Surrogate-model predictions

Crystal  Symmetry  Case  Functional  Remark  Result
cubic BAs  F-43m  complex of one Sr atom in place of a host B atom and one S atom in place of a host As atom at nearest-neighbour separation  ML-HSE06  shallow levels aren't counted  energy of the +1/0 transition below the conduction band bottom 1.45 eV
4H-SiC  -  Cl on C's site next to S on C's site  ML-HSE06  -  binding energy for all-neutral constituents 0.72 eV
diamond cubic Si  -  C_i-Co_i pair  estimated HSE06  shallow levels aren't counted  position of the 0/-1 level above the VBM 0.87 eV
wurtzite GaN  P63mc  substitutional silver on the gallium sublattice paired with silicon replacing a gallium atom  ML-predicted HSE06  -  binding energy (positive if they attract) (between neutral defects) 3.03 eV
ferroelectric orthorhombic HfO2  -  complex of Cu substituting for Hf and a Ti atom occupying a Hf site  ML-HSE06  shallow levels aren't counted  transition level below conduction band (-2/-3) 3.23 eV
rhombohedral LaAlO3  -  substitutional Re on the La sublattice next to a missing La atom  ML-estimated HSE06  -  binding energy (positive if they attract) (Re_La(-1) + v_La(-3) → Re_La–v_La(-4)) -0.21 eV
rock-salt MgO  -  yttrium at a magnesium site beside titanium substituting for magnesium  estimated HSE06  shallow levels aren't counted  thermodynamic charge transition level (+3/+2) from the valence band 2.63 eV
diamond (C)  -  interstitial Cu next to interstitial H  ML-estimated HSE06  -  binding energy (attraction positive) for Cu_i(0) + H_i(0) → Cu_i–H_i(0) 2.52 eV